Estimates from a network trained on simulations for known or invented materials (not calculations).

formula, theory, remark, work of separation [J/m^2]
lanthanum(001)/orthorhombic perovskite-structured lanthanum gallate (010) interface, ML-r²SCAN+rVV10, this method failed a lab check, 3.5
Cu3Au(111)/rock salt-structured hafnium nitride (110) interface, ML-r²SCAN+rVV10, this method failed a lab check, 3.0
Pt3Sn(111)/tugarinovite-structured molybdenum dioxide (−101) interface, ML-r²SCAN+rVV10, this method failed a lab check, 1.0
gallium(010)/delafossite-structured PdCoO2(01−12) interface, ML-r²SCAN+rVV10, this method failed a lab check, 2.0